These calculated values have been blurred a little, so none is exact

crystal  space group  case  method  remark  result
Sc2O3  Ia-3  Cu migration by the interstitial mechanism, bixbyite, charge +2, unpaired electrons: 1  approximate DFT-HSE06  -  migration barrier (in all three dimensions) 0.8 eV
4H-SiC  -  Ga–Si complex (GaSi–SiC)  approximate DFT-HSE06  Ga_Si–Si_C(+5) can rearrange into a lower defect; Ga_Si–Si_C(+5) may not be converged; Ga_Si–Si_C can rearrange into a lower defect  binding energy (positive if they attract) (Ga_Si(0) + Si_C(+1) + 4 h⁺ → Ga_Si–Si_C(+5)) 1.65 eV
Ga1 N1  -  Li substitutional on Ga (LiGa)  approximate DFT-HSE06  -  transition level above valence band (+1/0) -0.21 eV
2H-MoS2  P63/mmc, no. 194  Se–vacancy complex (SeS–VMo)  approximate DFT-HSE06  Se_S–v_Mo(-3) may not be converged; v_Mo(-3) may not be converged  binding energy (positive if they attract) (Fermi level at the conduction band's bottom) 0.3 eV
ordered Hf0.5Zr0.5O2  Pc, no. 7  Sr–Ti complex (SrHf–TiHf), atomically ordered alloy  approximate DFT-HSE06  -  transition level above valence band (-2/-3) 4.85 eV
corundum (Al2O3)  -  C–vacancy complex (CO–VO)  approximate DFT-HSE06  -  binding energy (positive if they attract) (C_O(0) + v_O(+1) → C_O–v_O(+1)) 2.03 eV
hexagonal La2O3  P-3m1  vacancy of La next to interstitial H  approximate DFT-HSE06  the host may rearrange around v_La–H_i(0); the host may rearrange around v_La(-1)  binding energy (positive if they attract) (v_La(-1) + H_i(+1) → v_La–H_i(0)) 1.13 eV
alpha-quartz GeO2  P3121  Ti on Ge's site  approximate DFT-HSE06  -  transition level above valence band (+1/0) 0.43 eV
Si  -  Cu_{i} migration, net charge 0, unpaired electrons: 1  approximate DFT-HSE06  At the lowest form or the saddle a carrier is only weakly bound, and spreads over much of the supercell  migration barrier (in all three dimensions) 0.46 eV
fluorite CaF2  -  vacancy–F complex (V_{Ca}–F_{i})  approximate DFT-HSE06  -  binding energy (positive if they attract) (v_Ca(-1) + F_i(0) → v_Ca–F_i(-1)) 1.44 eV
O1 Zn1  -  Ru_{i} migration, triply positive, unpaired electrons: 1  approximate DFT-HSE06  The search reached its limit of time before it had tried every likely hop, so a lower path is likelier than usual  migration barrier (in all three dimensions) 1.55 eV
Hf1 O4 Si1  I41/amd, no. 141  Al–B complex (AlSi–BSi)  approximate DFT-HSE06  Al_Si–B_Si can rearrange into a lower defect  binding energy (positive if they attract) (Al_Si(-1) + B_Si(+1) → Al_Si–B_Si(0)) 0.5 eV
C-type Y2O3  -  Zr–O complex (Zr_{Y}–O_{i})  approximate DFT-HSE06  -  binding energy (positive if they attract) (Zr_Y(+1) + O_i(0) → Zr_Y–O_i(+1)) 0.21 eV
monoclinic Ga2O3  -  Al–Li complex (AlGa–LiGa)  approximate DFT-HSE06  -  binding energy (positive if they attract) (between neutral defects) -0.26 eV
low quartz (SiO2)  -  Hf–Zr complex (HfSi–ZrSi)  approximate DFT-HSE06  -  binding energy (positive if they attract) (Hf_Si(0) + Zr_Si(0) + h⁺ → Hf_Si–Zr_Si(+1)) 0.5 eV
C  Fd-3m  As migration by the interstitial mechanism, diamond-cubic, charge -1  approximate DFT-r2SCAN  The program warned of excitonic_instability at the lowest form or on the highest hop, so an electronic state may not be the lowest; At the highest saddle the closed shell isn't the lowest electronic state; If the spin changes on the way, to 2 unpaired electrons, the barrier in r2SCAN could be as low as 7.31 eV; If the spin changes on the way, to 2 unpaired electrons, the barrier in HSE06 could be as low as 7.57 eV  migration barrier (in all three dimensions) 8.49 eV